Machine-learning estimates, not calculations

Formula & Theory & Remark & Work of separation [J/m²] \\
\hline
Pnma Sn2S3(001) on I4/mcm TlInTe2(110) & estimated r²SCAN+rVV10 & - & 0.3 \\
Pm-3m Mg3NF3(100) on Fm-3m LaP(100) & estimated r²SCAN+rVV10 & - & 1.2 \\
Ag$_{3}$Sn(100) covered by VIr$_{3}$(111) & estimated r²SCAN+rVV10 & - & 2.8 \\
ScS(100) covered by NbP(001) & estimated r²SCAN+rVV10 & - & 2.2 \\
TiAl$_{3}$(001) covered by ZrC(100) & estimated r²SCAN+rVV10 & - & 2.6 \\
CuPd(110) on a SrMoO$_{3}$(110) (cubic perovskite type) substrate & estimated r²SCAN+rVV10 & this method has passed no lab check, and failed one on pairs that react & 1.7 \\
TiN(001) on a B-terminated ReB$_{2}$(0001) (rhenium diboride type) substrate & estimated r²SCAN+rVV10 & this method has passed no lab check, and failed one on pairs that react & 1.9 \\
Sn(110) covered by V$_{2}$AlC(0001) & estimated r²SCAN+rVV10 & - & 3.1 \\
Mg(0001) on a HfGeO$_{4}$(001) (scheelite type) substrate & estimated r²SCAN+rVV10 & this method failed a lab check: a work of adhesion's change between two substrates & 1.3 \\
Ti$_{2}$InN(10$\bar{1}$0) covered by LaTe(100) & estimated r²SCAN+rVV10 & - & 1 \\
HfPdSn(110) covered by NaAlF$_{4}$(010) & estimated r²SCAN+rVV10 & - & 0.5 \\
HfN(100) covered by PtSn$_{2}$(111) & estimated r²SCAN+rVV10 & - & 1.5 \\